{"formula": "NaLuCu6O8", "sg": "I4mm", "xc": "ML-r²SCAN", "estimated band gap Eg [eV]": 0.07}
{"formula": "(100)-oriented CuF₄Tl₂ surface", "sg": "Cmce", "xc": "ML-r²SCAN", "VBM depth below vacuum [eV]": 5.52}
{"formula": "Cu₃Ge₃In₂", "sg": "Pnma", "xc": "ML-r²SCAN", "enthalpy of formation [eV/atom]": 0.07}
{"formula": "C₂Hf₂Sc₃Ta", "sg": "P3m1", "xc": "ML-r²SCAN", "modulus of rigidity [GPa]": 60}
{"formula": "ZrB2", "sg": "Cmmm", "case": "(111) surface", "xc": "ML-PBEsol", "workfunction [eV]": 4.05}
{"formula": "O₂S", "sg": "Pa-3", "case": "Hᵢ defect", "xc": "ML-r2SCAN with HSE06 band edges", "remark": "further charges may be stable", "E(-/0) - E_VBM [eV]": 3.16}
{"formula": "monoclinic Ir₄Si₅(001)/cubic BaTe(100) contact", "xc": "ML-r2SCAN+rVV10 with HSE06 band edges", "remark": "this method failed a lab check", "φBn [eV]": 0.65}
{"formula": "amorphous Ta52Si43Sr5 oxide", "xc": "ML-r2SCAN+rVV10", "remark": "a learned potential made the glass", "dens. [g/cm3]": 5.21}
{"formula": "(110)-oriented Fe₃O₁₂Si₃Sr surface", "sg": "Imma", "xc": "ML-r2SCAN+U", "surface energy σ [J/m²]": 0.98}
{"formula": "Ag(111) on MgAl2O4(001) (spinel structure)", "xc": "ML-r2SCAN+rVV10", "remark": "this method failed a lab check", "W_sep [J/m²]": 0.63}
{"formula": "GeLaO₆Sb", "sg": "P312", "xc": "ML-r2SCAN+U", "enthalpy of formation [eV/atom]": -2.44}
{"formula": "Ca₃MnO₃₂V₁₂", "sg": "P1", "xc": "ML-HSE06", "enthalpy of formation [eV/atom]": -2.55}
{"formula": "MgIn contact on AlAs(110)", "xc": "ML-r²SCAN", "areal energy density of the interface [J/m²]": 0.42}
{"formula": "Ga₁₄O₃₂Zn₁₁", "sg": "C2", "case": "Si_Ga defect", "xc": "ML-r2SCAN with HSE06 band edges", "remark": "further charges may be stable", "E(0/+) - E_VBM [eV]": 3.64}
{"formula": "CuGa₈Mg₃S₁₆", "sg": "P222", "xc": "ML-r²SCAN", "enthalpy of formation [eV/atom]": -0.96}
{"formula": "(01-12)-oriented P₃Y₂Zr surface", "sg": "P-3m1", "xc": "ML-r²SCAN", "workfunction [eV]": 3.50}
{"formula": "Au₂Ba₆P₆Ru₃Zr₃", "sg": "P4₂mc", "xc": "ML-r2SCAN+rVV10", "estimated band gap Eg [eV]": 0.00}
{"formula": "amorphous SiO2/HfO2 with an oxide layer of Bi, at 3.6×10¹⁴ cations/cm²", "xc": "ML-r²SCAN", "remark": "a learned potential made the glass; this method failed a lab check; the HfO2 is largely crystalline", "threshold voltage shift ΔVth [V]": -0.719}
{"formula": "BaO₆TeTi", "sg": "P312", "case": "V_O defect", "xc": "ML-r2SCAN with HSE06 band edges", "remark": "further charges may be stable", "E(0/+) - E_VBM [eV]": 2.24}
{"formula": "(021)-oriented GeTi₃ surface", "sg": "Pnma", "xc": "ML-PBEsol", "surface energy σ [J/m²]": 2.14}
{"formula": "AgAsHS3", "sg": "Imm2", "xc": "ML-r²SCAN", "conduction-band effective mass [m_e]": 0.72}
{"formula": "Al₂CuGaO₅", "sg": "P3", "xc": "ML-r²SCAN", "ε(0)": 10.5}
{"formula": "CrNbO₆Ti", "sg": "P312", "xc": "ML-r2SCAN and HSE06", "electronic part of the relative permittivity (εel)": 5.65}
{"formula": "Ge₀.₅Bi₀.₂₈Zr₀.₂₂Ox glass", "xc": "ML-r2SCAN with HSE06's shift", "remark": "a learned potential made the glass; this method failed a lab check", "estimated Tauc band gap [eV]": 4.32}